RbCuCS3 (C2/m) was studied in ML-r2SCAN+rVV10, where its hole effective mass mp* equals 1.7 m_0.

BaPaTaO6 (P312) was studied in ML-r2SCAN, where its hole effective mass mp* equals 2.5 m_0.

Within ML-r2SCAN, Bi6YSbS12 (P21/m) is found to have a hole effective mass mp* of 1.4 m_0.

Within ML-r2SCAN+U+rVV10, Mn5Ba6RbK3F33 (P-4m2) is found to have a hole effective mass mp* of 19 m_0.

Within ML-r2SCAN, PtFrIO6 (P312) is found to have a hole effective mass mp* of 8 m_0.

Within ML-r2SCAN+rVV10, ZnPrCsSe3 (Cmcm) is found to have a hole effective mass mp* of 0.9 m_0.

CsBC2O6 (I-42d) was studied in ML-r2SCAN, where its hole effective mass mp* equals 12 m_0.

Ba3Si6O9N4 (Pca21) was studied in ML-r2SCAN, where its hole effective mass mp* equals 8 m_0.